Mg4PdIn2Au (R-3m)
functional: ML-r2SCAN
average sound speed v_avg: 2.2 km s⁻¹

La4AuPd2Se (P2/m)
functional: ML-r2SCAN+rVV10
average sound speed v_avg: 1.8 km s⁻¹

HfRe2Au (P4/mmm)
functional: ML-r2SCAN
average sound speed v_avg: 2.8 km s⁻¹

MgIn2Sn6 (C2/m)
functional: ML-r2SCAN
average sound speed v_avg: 1.7 km s⁻¹

SrYMnO4 (I4mm)
functional: ML-r2SCAN+U
average sound speed v_avg: 4.1 km s⁻¹

CrMnLaO5 (Pbam)
functional: ML-r2SCAN+U
average sound speed v_avg: 4.3 km s⁻¹

Ba2SiO2S2 (P21/m)
functional: ML-r2SCAN
average sound speed v_avg: 2.6 km s⁻¹

Cu2VS5 (P1)
functional: ML-r2SCAN+rVV10
average sound speed v_avg: 2.5 km s⁻¹

Sr10In6Si9Au4 (C2/m)
functional: ML-r2SCAN
average sound speed v_avg: 2.6 km s⁻¹

SiCuPd6 (P4/mmm)
functional: ML-r2SCAN
average sound speed v_avg: 2.3 km s⁻¹

TiAl2InSi2Te2Pt4 (R3m)
functional: ML-r2SCAN+rVV10
average sound speed v_avg: 2.1 km s⁻¹

Hg6PtMo (P-31c)
functional: ML-r2SCAN
average sound speed v_avg: 1.3 km s⁻¹

CsSrCl3 (P63/mmc)
functional: ML-r2SCAN+rVV10
average sound speed v_avg: 1.8 km s⁻¹

Sc4As3Te (Pmmm)
functional: ML-r2SCAN+rVV10
average sound speed v_avg: 3.7 km s⁻¹

LaGaPd (P-62m)
functional: ML-r2SCAN
average sound speed v_avg: 2.1 km s⁻¹

K8PaO6 (R-3)
functional: ML-r2SCAN
average sound speed v_avg: 2.1 km s⁻¹

Sc4PSbSe2 (P2/m)
functional: ML-r2SCAN
average sound speed v_avg: 3.7 km s⁻¹

Ta4Co3Au2 (P63)
functional: ML-r2SCAN
average sound speed v_avg: 2.4 km s⁻¹

La4O2F (R-3m)
functional: ML-r2SCAN+rVV10
average sound speed v_avg: 2.3 km s⁻¹

LaF3 (Pm-3m)
functional: ML-r2SCAN
average sound speed v_avg: 2.9 km s⁻¹

AgIn3O5 (P1)
functional: ML-r2SCAN+rVV10
average sound speed v_avg: 2.5 km s⁻¹

Ba5AsPCl4 (C2221)
functional: ML-r2SCAN+rVV10
average sound speed v_avg: 2.2 km s⁻¹

BaCu3Ge (P4/nmm)
functional: ML-r2SCAN
average sound speed v_avg: 2.1 km s⁻¹

La2ScPd4Sn3 (P-4m2)
functional: ML-r2SCAN
average sound speed v_avg: 1.9 km s⁻¹